Approximate values from a learned model for real and hypothetical materials (not simulated directly):

With ML-HSE06 with spin–orbit coupling, we obtain for the AlAs/In0.4375Al0.375Ga0.1875P heterojunction, (110) orientation, at the in-plane lattice constant of GaAs (remark: this method failed a lab check) an electron barrier from AlAs into In0.4375Al0.375Ga0.1875P of 0.09 eV.
Calculations on Si0.125Ge0.875/Ge on InP(110) with ML-HSE06 with spin–orbit coupling (remark: this method failed a lab check) yield an electron barrier from Si0.125Ge0.875 into Ge of -0.04 eV.
With ML-HSE06 with spin–orbit coupling, we obtain for the In0.125Ga0.875As/Cd0.6875Mg0.3125S0.75Te0.25 heterojunction, (110) orientation, at the in-plane lattice constant of InP (remark: this method failed a lab check) an electron barrier from In0.125Ga0.875As into Cd0.6875Mg0.3125S0.75Te0.25 of 0.37 eV.
With ML-HSE06 with spin–orbit coupling, we obtain for the In0.4375Ga0.5625As0.0625P0.9375/Al0.125Ga0.875As0.9375Sb0.0625 heterojunction, (001) orientation, at the in-plane lattice constant of In0.625Al0.375As (remark: this method failed a lab check) an electron barrier from In0.4375Ga0.5625As0.0625P0.9375 into Al0.125Ga0.875As0.9375Sb0.0625 of -0.18 eV.
Calculations on Si0.5Ge0.5/Si0.15625Ge0.84375 on GaAs(001) with ML-HSE06 with spin–orbit coupling (remark: this method failed a lab check) yield an electron barrier from Si0.5Ge0.5 into Si0.15625Ge0.84375 of 0.31 eV.
Calculations on the In0.375Ga0.625As0.375Sb0.625/AlAs0.125Sb0.875 heterojunction, (001) orientation, at the in-plane lattice constant of GaAs with ML-HSE06 with spin–orbit coupling (remark: this method failed a lab check) yield an electron barrier from In0.375Ga0.625As0.375Sb0.625 into AlAs0.125Sb0.875 of 0.07 eV.
Calculations on the Hg0.625Cd0.375S0.3125Se0.6875/Zn0.5625Mg0.4375S0.4375Te0.5625 heterojunction, (001) orientation, at the in-plane lattice constant of CdSe with ML-HSE06 with spin–orbit coupling (remark: this method failed a lab check) yield an electron barrier from Hg0.625Cd0.375S0.3125Se0.6875 into Zn0.5625Mg0.4375S0.4375Te0.5625 of 1.72 eV.
With ML-HSE06 with spin–orbit coupling, we obtain for Zn0.75Mg0.25S/GaAs0.625P0.375 on ZnSe(001) (remark: this method failed a lab check) an electron barrier from Zn0.75Mg0.25S into GaAs0.625P0.375 of -0.04 eV.